These calculated values have been blurred a little, so none is exact.

According to approximate r2SCAN, the band line-up shift (GaP minus Si) for C substituting for Si at the interface between GaP and the Si(001) substrate (0.84×10¹⁴ per cm²) equals about 0.02 eV.
The approximate r2SCAN result for the shift of the VBO and CBO (Al0.5Ga0.5As − GaAs) of the Sc-for-Al or Sc-for-Ga substitution at the heterointerface of Al0.5Ga0.5As on (001)-oriented GaAs (1.56×10¹⁴ per cm²) is about 0.0 eV.
Turning to Sn in place of Ge or Si at the interface of Si on Si0.75Ge0.25(001) (0.41×10¹⁴ per cm²) (remark: the alloy is an ordered stand-in), the approximate r2SCAN band offset shift (Si − Si0.75Ge0.25) amounts to about 0.0 eV.
In the approximate r2SCAN description of B in place of Ga or In at the interface of In0.25Ga0.75As on GaAs(001) (0.78×10¹⁴ per cm²), the shift of the VBO and CBO (In0.25Ga0.75As − GaAs) is 0.02 eV.
Property: band line-up shift (Si0.75Ge0.25 minus Si); system: Pb in place of Ge or Si at the interface of Si0.75Ge0.25 on Si(110) (0.6×10¹⁴ per cm²) (remark: the alloy is an ordered stand-in); approximate r2SCAN value: about 0.0 eV.
Evaluating the band offset shift (Si − Si0.75Ge0.25) for N in place of Ge or Si at the interface of Si on Si0.75Ge0.25(001) (1.66×10¹⁴ per cm²) (remark: another sort of site lies lower; the alloy is an ordered stand-in; a nearly equal site gives another shift) with approximate r2SCAN gives 0.0 eV.
For the shift of the VBO and CBO (In0.5Al0.5As − In0.5Ga0.5As) of interfacial As-site P in the In0.5Al0.5As/In0.5Ga0.5As(001) heterostructure (1.44×10¹⁴ per cm²), approximate HSE06 yields 0.01 eV.
The approximate r2SCAN functional places the band line-up shift (Si0.75Ge0.25 minus Si) for a substitutional C impurity (Ge or Si site) at the Si0.75Ge0.25-on-Si(001) interface (0.42×10¹⁴ per cm²) (remark: the alloy is an ordered stand-in) at about 0.0 eV.
